## Ba$_3$Fe$_2$O$_6$ (No. 139), (101) surface, from the bulk band edges
ML-r²SCAN+U results
ionization potential: 4.31 eV